# Properties predicted by machine learning for possibly hypothetical materials

| crystal | theory | remark | threshold shift [V] |
|---|---|---|---|
| amorphous SiO2/HfO2 with a mixed-oxide dipole layer (75% Ca, 25% Lu) | ML-r2SCAN | a learned potential made the glass; this method failed a lab check; the HfO2 is largely crystalline | -0.737 |
| amorphous SiO2/HfO2 with a mixed-oxide dipole layer (75% Ac, 25% Zr) | ML-r2SCAN | a learned potential made the glass; this method failed a lab check; the HfO2 is largely crystalline | -0.507 |
| amorphous SiO2/HfO2 with an oxide layer of 50% Mg and 50% V | ML-r2SCAN | a learned potential made the glass; this method failed a lab check; the HfO2 is largely crystalline | -0.202 |
| amorphous SiO2/HfO2 with a mixed-oxide dipole layer (75% Lu, 25% Pa) | ML-r2SCAN | a learned potential made the glass; this method failed a lab check; the HfO2 is largely crystalline | -0.128 |
| amorphous SiO2/HfO2 with a mixed-oxide dipole layer (50% Ce, 50% Sm) | ML-r2SCAN | a learned potential made the glass; this method failed a lab check; the HfO2 is largely crystalline | -0.480 |
| amorphous SiO2/HfO2 with an oxide layer of Zr | ML-r2SCAN | a learned potential made the glass; this method failed a lab check; the HfO2 is largely crystalline | -0.091 |
| amorphous SiO2/HfO2 with a mixed-oxide dipole layer (50% Ca, 50% Yb) | ML-r2SCAN | a learned potential made the glass; this method failed a lab check; the HfO2 is largely crystalline | -0.602 |
| amorphous SiO2/HfO2 with a mixed-oxide dipole layer (50% Ba, 50% Te) | ML-r2SCAN | a learned potential made the glass; this method failed a lab check; the HfO2 is largely crystalline | -1.040 |
| amorphous SiO2/HfO2 gate stack with ThO_x dipole layer | ML-r2SCAN | a learned potential made the glass; this method failed a lab check; the HfO2 is largely crystalline | -0.413 |
| amorphous SiO2/HfO2 with a mixed-oxide dipole layer (75% Ga, 25% Ca) | ML-r2SCAN | a learned potential made the glass; this method failed a lab check; the HfO2 is largely crystalline | -0.215 |
| amorphous SiO2/HfO2 with a mixed-oxide dipole layer (50% Dy, 50% W) | ML-r2SCAN | a learned potential made the glass; this method failed a lab check; the HfO2 is largely crystalline | -0.214 |
| amorphous SiO2/HfO2 with a mixed-oxide dipole layer (50% Al, 50% Ho) | ML-r2SCAN | a learned potential made the glass; this method failed a lab check; the HfO2 is largely crystalline | -0.152 |
| stack with a mixed oxide of tantalum (50%) and magnesium (50%) between amorphous SiO2 and amorphous HfO2 at a coverage of 10.9×10¹⁴ cations/cm² | ML-r2SCAN | a learned potential made the glass; this method failed a lab check; the HfO2 is largely crystalline | -0.176 |
| amorphous SiO2/HfO2 with an oxide layer of Rb | ML-r2SCAN | a learned potential made the glass; this method failed a lab check; the HfO2 is largely crystalline | -2.192 |
| amorphous SiO2/HfO2 with an oxide layer of 75% Ti and 25% B | ML-r2SCAN | a learned potential made the glass; this method failed a lab check; the HfO2 is largely crystalline | -0.097 |
| amorphous SiO2/HfO2 with an oxide layer of 50% Be and 50% Ta | ML-r2SCAN | a learned potential made the glass; this method failed a lab check; the HfO2 is largely crystalline | 0.017 |
| amorphous SiO2/HfO2 with an oxide layer of 75% Ca and 25% W | ML-r2SCAN | a learned potential made the glass; this method failed a lab check; the HfO2 is largely crystalline | -0.674 |
| amorphous SiO2/HfO2 with a mixed-oxide dipole layer (50% Hg, 50% Mo) | ML-r2SCAN | a learned potential made the glass; this method failed a lab check; the HfO2 is largely crystalline | -0.660 |
| amorphous SiO2/HfO2 with an oxide layer of 75% Nd and 25% Yb | ML-r2SCAN | a learned potential made the glass; this method failed a lab check; the HfO2 is largely crystalline | -0.506 |
| amorphous SiO2/HfO2 with a mixed-oxide dipole layer (75% In, 25% Be) | ML-r2SCAN | a learned potential made the glass; this method failed a lab check; the HfO2 is largely crystalline | -0.110 |
| amorphous SiO2/HfO2 with a mixed-oxide dipole layer (75% Ge, 25% Sr) | ML-r2SCAN | a learned potential made the glass; this method failed a lab check; the HfO2 is largely crystalline | -0.407 |
| amorphous SiO2/HfO2 with an oxide layer of 50% B and 50% Ca | ML-r2SCAN | a learned potential made the glass; this method failed a lab check; the HfO2 is largely crystalline | -0.605 |
| amorphous SiO2/HfO2 with a mixed-oxide dipole layer (75% W, 25% Cs) | ML-r2SCAN | a learned potential made the glass; this method failed a lab check; the HfO2 is largely crystalline | -0.861 |
| amorphous SiO2/HfO2 with an oxide layer of 75% Zr and 25% P | ML-r2SCAN | a learned potential made the glass; this method failed a lab check; the HfO2 is largely crystalline | -0.179 |